Estimates, from a fitted model

compound | ML-estimated formation enthalpy [eV atom⁻¹]
Zr4Bi | -0.41
Ga2CuBr8 (P21/c) | -0.9
Cs4CdBr6 | -1.9
PtSiO4 | -1.8
Ca3As2O8 | -2.6
Gd4In3 | -0.57
HoBiS3 | -1.3
Li17Ge4 | -0.33
Mn4Tl6SnO21 | -1.3
PtFe2S4 | -0.51
NdCo0.95Mn0.05O2.985 | -2.6
Nb5Al3 | -0.30
Te3O4 (P42/mbc) | -1.0
SbClOF8 | -1.5
CaBr2O6 | -0.78
ZnNb2S6 | -1.0
Cr2GeSe4 | -0.57
YGe3 | -0.53
FeV2Sb4 | -0.20
EuCr2 | 0.12
Cd2S3C2I4 | -0.19
Rh2Se3 | -0.46
Sr3O4 | -2.7
HoN2NaSr | -1.1
Na2TiO3 | -2.7
CaAu | -0.73
F6Na2Ni | -2.3
DyVGa5 | -0.40
Dy2ZnS4 | -2.0
CuAs2 | -0.07
Ni2Nd3Sb3O14 | -2.4
CsBi13 | -0.05